monoclinic Y2Ge2O7 (P2_1/c) was studied in ML-DFT-r2SCAN, where its low-frequency dielectric constant equals 10.1.
tetragonal STeI3 (P4_2/mnm) was studied in ML-r²SCAN+U+rVV10 and HSE06, where its low-frequency dielectric constant equals 20.3.
triclinic CsZrTiNbO7 (P-1) was studied in ML-DFT-r2SCAN, where its low-frequency dielectric constant equals 15.8.
monoclinic Ca2MgAl2O6 (P2_1) was studied in ML-DFT-r2SCAN, where its low-frequency dielectric constant equals 11.0.
tetragonal Cu2CdSiS4 (I-42m) was studied in ML-HSE06+D3, where its low-frequency dielectric constant equals 8.6.
monoclinic MgTi2O5 (C2/c) was studied in ML-r²SCANh, where its low-frequency dielectric constant equals 31.9.
triclinic Cu7Al2O10 (P-1) was studied in ML-r²SCAN+U, with HSE06's ε∞, where its low-frequency dielectric constant equals 9.5.
rhombohedral Ba2TiTa2Se6(BSe3)2 (R-3) was studied in ML-r²SCANh, where its low-frequency dielectric constant equals 23.5.
Sr3VSbO7 (I4mm) was studied in ML-r²SCAN+U and HSE06, where its low-frequency dielectric constant equals 22.2.
Within ML-DFT-r2SCAN, tetragonal K2Pb(NH2)6 (P-42m) is found to have a low-frequency dielectric constant of 7.7.
tetragonal ZnSiN2 (I4/m) was studied in ML-DFT-r2SCAN, where its low-frequency dielectric constant equals 9.1.
orthorhombic ordered HfMg0.5Zn0.5N2 (Pnma) was studied in ML-DFT-r2SCAN, where its low-frequency dielectric constant equals 37.3.